Estimates, from a fitted model

Columns: ML-estimated band gap E_g [electron-volts]; ML-estimated electronic dielectric constant; ML-estimated formation enthalpy [eV per atom]; ML-estimated shear modulus [gigapascals]; ML-estimated average volume per atom [Å³]
HfS1.64Se0.36 | 1.72 7.3 -1.73 27 22.8
NiCo0.91Mn0.09O2 | 3.02 5.3 -1.32 77 9.60
BaGeV2O8 | 2.93 3.77 -2.52 36 14.43
NaHoSe2 | 3.11 5.3 -1.92 27 25.3
Na3Cd3As8InEu6 | 0.78 11.4 -0.95 26 26.3
Ca3FeSe4Cl | 1.35 5.7 -1.72 21 24.7
BaW3O8 | 1.31 5.7 -2.40 60 13.04
Nd0.78La1.22Zr2O7 | 4.86 4.34 -3.84 80 14.11
NbAg3Se2S2 | 2.12 5.2 -0.50 13 26.3
GaSe0.85Te0.15 | 1.91 7.6 -0.78 19 25.2
Sr2Ca2B4O10 | 6.26 2.80 -3.13 39 12.21
Sn3.4Al0.6As3 | 0.58 22.3 -0.17 30 24.8
LiCu3In0.2Ti0.8S4 [P-43m, #215] | 2.07 6.0 -0.87 25 18.37
Nd2HfTe5 | 0.30 13.7 -1.43 30 29.2
BaY2PtO5 | 2.87 4.94 -3.01 65 13.92
La3IrO7 | 0.59 6.2 -2.89 57 14.29